Rough figures, taken from calculations and perturbed at random.

For an In–Zn defect pair (In(Ga)–Zn(Ga)) in β-gallium(III) oxide (C2/m, No. 12), the (+/0) thermodynamic transition level below the conduction band edge expected from approximate HSE06 is 3.94 eV.
For the (5+/4+) thermodynamic transition level below the conduction band edge of C on N's site next to Li on Al's site in wurtzite AlN (P63mc) (remark: C_N–Li_Al(+5) can rearrange into a lower defect; C_N–Li_Al(+5) may not be converged; C_N–Li_Al(+4) can rearrange into a lower defect; C_N–Li_Al(+4) may not be converged; C_N–Li_Al can rearrange into a lower defect), approximate HSE06 yields about 5.23 eV.
The entry for an O–P defect pair (O(C)–P(Si)) in 3C-silicon carbide records the approximate HSE06 (2+/+) thermodynamic transition level below the conduction band edge as 1.3 eV.
With exchange and correlation described by approximate HSE06, the (0/-) thermodynamic transition level below the conduction band edge for a Si–vacancy defect pair (Si(Zr)–V(O)) in m-zirconium dioxide is about 0.52 eV.
Within the approximate HSE06 approximation, the (+/0) thermodynamic transition level below the conduction band edge for O on S's site next to interstitial H in 2H-MoS2 (P63/mmc) takes the value about 0.3 eV.
At the approximate HSE06 level, the (2-/4-) thermodynamic transition level below the conduction band edge for a B–B defect pair (B(Be)–B(Be)) in wurtzite beryllium oxide (P6₃mc, No. 186) (remark: the host may rearrange around B_Be–B_Be(-4); B_Be–B_Be(-4) may not be converged) is 1.82 eV.
Checked the approximate HSE06 (0/3-) thermodynamic transition level below the conduction band edge for a vacancy–H defect pair (V(Si)–Hᵢ) in zirconium silicate (I4₁/amd, No. 141) (remark: the host may rearrange around v_Si–H_i(0)) and got 3.8 eV.
